Estimates for ideal, clean interfaces

Crystal, Functional, Remark, Work of separation [J/m²]
Im-3m Fe(110) on Pm-3m LaPd3(111), ML-r2SCAN+rVV10, -, 2.9
Cmcm ZrSi2(001) on I41/amd In2S3(001), ML-r2SCAN+rVV10, this method failed a lab check: work of separation, 0.91
β-BeO2H2(001) on a cubic TbNiSb(100) substrate, ML-r2SCAN+rVV10, -, 1.11
Ca(001) on ZnO(10−10) (wurtzite structure), ML-r2SCAN+rVV10, this method failed a lab check: a work of adhesion's change between two substrates, 1.9
cubic Fe(110) on a β-WP2(021) substrate, ML-r2SCAN+rVV10, -, 3.57
orthorhombic CaAg(001) on a rhombohedral B13C2(0001) substrate, ML-r2SCAN+rVV10, -, 2.64
fcc Au(111) on a hexagonal NiAs(10-10) substrate, ML-r2SCAN+rVV10, -, 1.58
cubic FeCo(110) on a cation-ordered rock-salt Li3NbO4(110) substrate, ML-r2SCAN+rVV10, this method failed a lab check: work of separation, 1.12
hexagonal TlInS2(0001) on a monoclinic Sc2Si2O7(110) substrate, ML-r2SCAN+rVV10, -, 0.23
Fm-3m NdSe(100) on R3m Sb2TeSe2(0001), ML-r2SCAN+rVV10, this method failed a lab check: work of separation, 0.74
CsCl-type PrHg(111) on a hexagonal Ti2AlC(0001) substrate, ML-r2SCAN+rVV10, -, 2.71
cubic Co2MnSi(211) on a L12 NbIr3(100) substrate, ML-r2SCAN+rVV10, -, 4.99
hexagonal K3Sb(10-10) on a rhombohedral InSe(0001) substrate, ML-r2SCAN+rVV10, -, 0.28
Fm-3m Au(111) on P-6m2 ZrTe(11-20), ML-r2SCAN+rVV10, -, 1.84
hexagonal MoTe2(0001) on a rhombohedral Ca2Pt3O8(0001) substrate, ML-r2SCAN+rVV10, -, 0.42
AgMg(110) on ZnWO4(010) (wolframite structure), ML-r2SCAN+rVV10, this method failed a lab check: a work of adhesion's change between two substrates, 1.02
cubic MgAu(100) on a tetragonal NbAs(001) substrate, ML-r2SCAN+rVV10, -, 3.15
rhombohedral Y2C(0001) on a trigonal CaMg2Bi2(0001) substrate, ML-r2SCAN+rVV10, this method failed a lab check: work of separation, 1.35
orthorhombic Ir2Si(001) on an orthorhombic Bi2TeO5(100) substrate, ML-r2SCAN+rVV10, this method failed a lab check: work of separation, 1.07
tetragonal Nb3Si2(110) on an orthorhombic Al2TiO5(010) substrate, ML-r2SCAN+rVV10, this method failed a lab check: work of separation, 2.41
P4/mbm RbAlF4(001) on F-43m BN(100), ML-r2SCAN+rVV10, -, 0.4
rocksaline MgMoN2(0001) on an orthorhombic CsS(011) substrate, ML-r2SCAN+rVV10, -, 1.07
Fm-3m KCl(110) on Pnma Bi2S3(100), ML-r2SCAN+rVV10, -, 0.26
cubic ScSe(100) on an orthorhombic ZrPtGe(100) substrate, ML-r2SCAN+rVV10, -, 2.15
cubic LaPt2(111) on a L12 VRh3(110) substrate, ML-r2SCAN+rVV10, -, 3.67
orthorhombic IrGe(001) on a cubic RuAl(110) substrate, ML-r2SCAN+rVV10, -, 3.34
B2 YAg(100) on a hexagonal Ta5N6(0001) substrate, ML-r2SCAN+rVV10, -, 2.98
bcc Mo(110) on a tetragonal NiSi3P4(102) substrate, ML-r2SCAN+rVV10, this method failed a lab check: work of separation, 3.27
K(110) on CdF2(111) (fluorite structure), ML-r2SCAN+rVV10, this method failed a lab check: a work of adhesion's change between two substrates, 1.59
bcc Ta(111) on a hexagonal HfB2(10-11) substrate, ML-r2SCAN+rVV10, -, 4.14
marcasite-type NiSb2(010) on a cubic TaN(100) substrate, ML-r2SCAN+rVV10, -, 1.4
P4/nmm InBi(001) on P63/mmc AlTi4N3(0001), ML-r2SCAN+rVV10, -, 2.66